- Li<sub>3</sub>Be<sub>2</sub>ZnAs<sub>3</sub> [P3m1], V<sub>Li</sub><sup>×</sup> defect, lithium-rich environment: ML-DFT-r2SCAN ΔM<sub>tot</sub> 0.11 Bohr magnetons
- C<sub>10</sub>H<sub>12</sub>Cl<sub>2</sub>LiN<sub>4</sub>O<sub>2</sub> [P-1], V<sub>Cl</sub><sup>×</sup> defect, chlorine-rich environment: ML-r2SCAN+rVV10 ΔM<sub>tot</sub> 0.89 Bohr magnetons
- VMn [Cmmm], neutral Mn vacancy, Mn-rich: ML-DFT-r2SCAN ΔM<sub>tot</sub> -0.12 Bohr magnetons
- ScAs<sub>3</sub>Se<sub>6</sub> [R-3m], V<sub>Se</sub><sup>×</sup> defect, selenium-rich environment: ML-r2SCAN+rVV10 ΔM<sub>tot</sub> 0.00 Bohr magnetons
- CoAu [P4/mmm], V<sub>Au</sub><sup>×</sup> defect, gold-rich environment: ML-DFT-r2SCAN ΔM<sub>tot</sub> 0.55 Bohr magnetons
- TlZnPO4 [C2/c], neutral P vacancy, P-rich: ML-DFT-r2SCAN ΔM<sub>tot</sub> 1.01 Bohr magnetons
- Ba<sub>2</sub>Sc<sub>5</sub>Ni<sub>20</sub>O<sub>6</sub> [Immm], V<sub>Sc</sub><sup>×</sup> defect, scandium-rich environment: ML-DFT-r2SCAN ΔM<sub>tot</sub> 0.08 Bohr magnetons
- ScZr<sub>2</sub>O<sub>3</sub> [P-62m], V<sub>O</sub><sup>×</sup> defect, oxygen-rich environment: ML-DFT-r2SCAN ΔM<sub>tot</sub> 0.00 Bohr magnetons
- C<sub>3</sub>H<sub>5</sub>BrCuN<sub>3</sub>S [P2<sub>1</sub>/c], V<sub>H</sub><sup>×</sup> defect, hydrogen-rich environment: ML-DFT-r2SCAN ΔM<sub>tot</sub> 1.02 Bohr magnetons
- Ba<sub>4</sub>OS<sub>3</sub> [Pmm2], V<sub>Ba</sub><sup>×</sup> defect, barium-rich environment: ML-DFT-r2SCAN ΔM<sub>tot</sub> 0.00 Bohr magnetons
- titanium diselenide [P6<sub>3</sub>/mmc], V<sub>Se</sub><sup>×</sup> defect, selenium-rich environment: ML-r2SCAN+rVV10 ΔM<sub>tot</sub> 0.02 Bohr magnetons
- NbCuB [Pmma], neutral Cu vacancy, Cu-rich: ML-DFT-r2SCAN ΔM<sub>tot</sub> -0.01 Bohr magnetons
- Mn2(AsO4)(OH) [P-1], neutral H vacancy, H-rich: ML-DFT-r2SCAN ΔM<sub>tot</sub> 1.05 Bohr magnetons
- Ta<sub>3</sub>B<sub>2</sub>As [P6<sub>3</sub>/mmc], V<sub>Ta</sub><sup>×</sup> defect, tantalum-rich environment: ML-DFT-r2SCAN ΔM<sub>tot</sub> 0.00 Bohr magnetons
- BaHfWO<sub>6</sub> [Pnma], V<sub>W</sub><sup>×</sup> defect, tungsten-rich environment: ML-DFT-r2SCAN ΔM<sub>tot</sub> 0.05 Bohr magnetons
- monoclinic Cr2Pd2Ce [P21/m], neutral missing Pd atom, Pd-rich limit: ML-DFT-r2SCAN ΔM<sub>tot</sub> 0.16 Bohr magnetons